Predictions of a model fitted to DFT for possibly hypothetical materials.

At the ML-r2SCAN+rVV10 with HSE06 band edges level, trigonal Se(10-10) covered by hexagonal BaAgSb(10-10) shows an E_v(BaAgSb) - E_v(Se) of 1.2 eV.
According to ML-r2SCAN+rVV10 with HSE06 band edges, Y4C3(110) (I-43d) covered by cubic InP(110) has an E_v(InP) - E_v(Y4C3) of -0.8 eV.